Estimated by a model fitted to DFT

* bixbyite In2O3 [Ia-3, #206], calcium replacing indium neighboring tungsten replacing indium: ML-predicted HSE06 binding energy (positive if they attract) (Fermi level at the host's own trapped hole's level) 0.61 eV
* rutile GeO2, aluminum replacing germanium neighboring sodium replacing germanium: surrogate HSE06 binding energy (positive if they attract) (Al_Ge(-1) + Na_Ge(-2) → Al_Ge–Na_Ge(-3)) -0.43 eV
* hexagonal La2O3 [P-3m1], Ga on O's site next to interstitial H: ML-predicted HSE06 binding energy (positive if they attract) (Ga_O(-1) + H_i(-1) → Ga_O–H_i(-2)) 0.51 eV
* tetragonal SrTiO3 [I4/mcm], Ge on Sr's site next to In on Ti's site: ML-HSE06 binding energy (positive if they attract) (Ge_Sr(0) + In_Ti(-1) → Ge_Sr–In_Ti(-1)) 0.05 eV
* diamond cubic Si [Fd-3m, #227], substitutional platinum dopant neighboring a manganese interstitial: ML-HSE06 binding energy (positive if they attract) (Pt_Si(-1) + Mn_i(0) → Pt_Si–Mn_i(-1)) 1.46 eV
* zincblende InP [F-43m, #216], molybdenum replacing indium neighboring oxygen replacing phosphorus: ML-estimated HSE06 binding energy (positive if they attract) (Mo_In(0) + O_P(0) → Mo_In–O_P(0)) 0.99 eV
* 2H-MoS2 [P63/mmc, #194], potassium replacing molybdenum neighboring rhenium replacing molybdenum: ML-predicted HSE06 binding energy (positive if they attract) (Fermi level at the valence band's top) 0.41 eV
* 2H-WS2 [P63/mmc], Al on W's site next to interstitial Cl: ML-estimated HSE06 binding energy (positive if they attract) (between neutral defects) 2.21 eV
* 4H-SiC, potassium replacing carbon neighboring vanadium replacing silicon: ML-estimated HSE06 binding energy (positive if they attract) (K_C(+2) + vanadium_Si(+1) → K_C–vanadium_Si(+3)) 1.09 eV
* diamond-cubic Ge [Fd-3m, #227], substitutional silicon dopant neighboring a substitutional tin dopant: ML-estimated HSE06 binding energy (positive if they attract) (Fermi level at the conduction band's bottom) 0.01 eV
* rhombohedral perovskite LaAlO3, silver replacing lanthanum neighboring titanium replacing lanthanum: estimated HSE06 binding energy (positive if they attract) (Ag_La(-1) + Ti_La(+1) → Ag_La–Ti_La(0)) 0.51 eV
* wurtzite ZnO [P63mc, #186], fluorine replacing oxygen neighboring a fluorine interstitial: surrogate HSE06 binding energy (positive if they attract) (F_O(+1) + F_i(-1) → F_O–F_i(0)) 1.1 eV
* monoclinic HfO2 [P21/c], interstitial Cu next to interstitial Li: ML-estimated HSE06 binding energy (positive if they attract) (Cu_i(+2) + Li_i(+1) → Cu_i–Li_i(+3)) -0.28 eV
* CuAu-type In0.5Ga0.5As, hafnium replacing indium neighboring antimony replacing gallium, an ordered alloy: ML-estimated HSE06 binding energy (positive if they attract) (Hf_In(+1) + Sb_Ga(+2) → Hf_In–Sb_Ga(+3)) -0.52 eV
* zincblende Si0.5Ge0.5, phosphorus replacing germanium neighboring a carbon interstitial, an ordered alloy: ML-HSE06 binding energy (positive if they attract) (P_Ge(+1) + C_i(-2) → P_Ge–C_i(-1)) 1.4 eV
* monoclinic ZrO2 [P21/c], Ba on Zr's site next to F on O's site: estimated HSE06 binding energy (positive if they attract) (Ba_Zr(+1) + F_O(+1) → Ba_Zr–F_O(+2)) 0.42 eV